| compound | symmetry | case | functional | remark | result |
|---|---|---|---|---|---|
| amorphous Si22Ge5Se64S9 | - | - | ML-r²SCAN+D3 | a learned potential made the glass | predicted gap without tail states 2.11 eV |
| tetragonal CaCu2O4 | I41/a | I-on-O substitution | ML-HSE06 | further charges may be stable | transition level above valence band (+1/0) 1.79 eV |
| monoclinic ordered TiAl0.5Ga1.5FeO6 | Cm | - | ML-r²SCAN+U | - | mean electron effective mass 3.3 m_e |
| S impurity in Ta at T = 550 K | - | - | ML-r2SCAN | - | free energy of segregation to grain boundaries -2.33 eV |